{"compound": "I4/mmm Ca4Bi2O(001) on P63mc InN(11-20)", "method": "ML-r²SCAN+rVV10", "remark": "this method failed a lab check", "ideal work of separation [J/m²]": 1.3}
{"compound": "cubic LaRh2 (111) deposited on monoclinic InGa3N4 (010) [wurtzite (11-20)]", "method": "ML-r²SCAN+rVV10", "remark": "this method failed a lab check", "ideal work of separation [J/m²]": 2.4}
{"compound": "tetragonal CdSnP2 (110) deposited on cubic CaTe (100)", "method": "ML-r²SCAN+rVV10", "remark": "this method failed a lab check", "ideal work of separation [J/m²]": 0.4}
{"compound": "P42/mnm Ti2N(110) on P21/c Ba2TiO4(10-1)", "method": "ML-r²SCAN+rVV10", "remark": "this method failed a lab check", "ideal work of separation [J/m²]": 2.1}
{"compound": "I4/mmm OsAl2(001) on P63/mmc Hf2S(0001)", "method": "ML-r²SCAN+rVV10", "remark": "this method failed a lab check", "ideal work of separation [J/m²]": 3.5}
{"compound": "PbFCl-type LaSF (001) deposited on cubic ZnGa2O4 (110)", "method": "ML-r²SCAN+rVV10", "remark": "this method failed a lab check", "ideal work of separation [J/m²]": 1.2}
{"compound": "cubic KCl (110) deposited on tetragonal SnO (001)", "method": "ML-r²SCAN+rVV10", "remark": "this method failed a lab check", "ideal work of separation [J/m²]": 0.2}
{"compound": "brownmillerite Ba2In2O5 (100) deposited on cubic InAs (110)", "method": "ML-r²SCAN+rVV10", "remark": "this method failed a lab check", "ideal work of separation [J/m²]": 1.9}
{"compound": "tetragonal NbP (001) deposited on cubic SrO (100)", "method": "ML-r²SCAN+rVV10", "remark": "this method failed a lab check", "ideal work of separation [J/m²]": 1.2}
{"compound": "tetragonal TiAlN2 (110) [rock salt (100)] deposited on α-Bi2Ti4O11 (100)", "method": "ML-r²SCAN+rVV10", "remark": "this method failed a lab check", "ideal work of separation [J/m²]": 1.4}
{"compound": "hexagonal K3Sb (0001) deposited on bcc Mo (111)", "method": "ML-r²SCAN+rVV10", "remark": "this method failed a lab check", "ideal work of separation [J/m²]": 1.3}
{"compound": "rhombohedral LaAlO3 (01-12) deposited on cubic TaC (100)", "method": "ML-r²SCAN+rVV10", "remark": "this method failed a lab check", "ideal work of separation [J/m²]": 1.5}
{"compound": "hexagonal YB2 (10-11) deposited on orthorhombic SiS2 (010)", "method": "ML-r²SCAN+rVV10", "remark": "this method failed a lab check", "ideal work of separation [J/m²]": 0.7}
{"compound": "rhombohedral BaSnF6 (01-12) deposited on rhombohedral AlF3 (01-12)", "method": "ML-r²SCAN+rVV10", "remark": "this method failed a lab check", "ideal work of separation [J/m²]": 1.1}
{"compound": "tetragonal Hf2Si (001) deposited on rhombohedral Ba2NF (0001)", "method": "ML-r²SCAN+rVV10", "remark": "this method failed a lab check", "ideal work of separation [J/m²]": 1.5}
{"compound": "P-4m2 InGaP2(112) [zincblende (110)] on Pm-3m LuMg(111), fit 2", "method": "ML-r²SCAN+rVV10", "remark": "this method failed a lab check", "ideal work of separation [J/m²]": 2.7}